At the ML-r2SCAN level, Hg₂Pd₄Sr₃ (space group No. 12) shows a total solar absorptance of an opaque surface of 43.4 %.

According to ML-r2SCAN, Mg3In2Sn2 (space group C2/m) has a total solar absorptance of an opaque surface of 35.9 %.

According to ML-r2SCAN, Ag₉Pd₃Ca (space group No. 12) has a total solar absorptance of an opaque surface of 29.7 %.

At the ML-r2SCAN level, Al₆SiO₃N₂ (space group No. 194) shows a total solar absorptance of an opaque surface of 45.5 %.

According to ML-r2SCAN, GeRh₃Pb₂C₂N (space group No. 85) has a total solar absorptance of an opaque surface of 47.8 %.

According to ML-r2SCAN, Ir₄Ca₃Ge₄ (space group No. 217) has a total solar absorptance of an opaque surface of 52.8 %.

At the ML-r2SCAN level, AuInNi (space group No. 216) shows a total solar absorptance of an opaque surface of 31.2 %.

According to ML-r2SCAN+rVV10, PtTiSe₄ (space group No. 12) has a total solar absorptance of an opaque surface of 57.9 %.

According to ML-r2SCAN, Mg2Zn (space group I4/mmm) has a total solar absorptance of an opaque surface of 14.4 %.

At the ML-r2SCAN level, CaAl2ZnRh2 (space group P2) shows a total solar absorptance of an opaque surface of 38.6 %.

At the ML-r2SCAN level, Se₃TiAl₂ (space group No. 65) shows a total solar absorptance of an opaque surface of 64.7 %.

According to ML-r2SCAN, Si₂Ni₂GeMo (space group No. 198) has a total solar absorptance of an opaque surface of 47.5 %.

At the ML-r2SCAN level, ScRuB4 (space group Cmmm) shows a total solar absorptance of an opaque surface of 51.8 %.

According to ML-r2SCAN, Zn₃WSc (space group No. 131) has a total solar absorptance of an opaque surface of 44.1 %.

According to ML-r2SCAN, RuPd₇Cu₂₁Al₁₄Sr₇ (space group No. 65) has a total solar absorptance of an opaque surface of 31.9 %.

At the ML-r2SCAN level, TeMoRuP₂ (space group No. 119) shows a total solar absorptance of an opaque surface of 52.0 %.

At the ML-r2SCAN level, GaZr₄C₂S (space group No. 187) shows a total solar absorptance of an opaque surface of 48.3 %.

At the ML-r2SCAN level, Pd₂EuSi₂ (space group No. 139) shows a total solar absorptance of an opaque surface of 37.4 %.

According to ML-r2SCAN, InFe₂Hf₂ (space group No. 65) has a total solar absorptance of an opaque surface of 43.8 %.

According to ML-r2SCAN, Pt₂Ni₅Cr (space group No. 55) has a total solar absorptance of an opaque surface of 28.8 %.

At the ML-r2SCAN level, Ir₃CaP₂ (space group No. 12) shows a total solar absorptance of an opaque surface of 50.1 %.

According to ML-r2SCAN, NiGaMg₂La (space group No. 107) has a total solar absorptance of an opaque surface of 35.4 %.

According to ML-r2SCAN+rVV10, InY₆As₂Te₃ (space group No. 12) has a total solar absorptance of an opaque surface of 61.8 %.

According to ML-r2SCAN+rVV10, SnCe₄As₂Te (space group No. 10) has a total solar absorptance of an opaque surface of 61.2 %.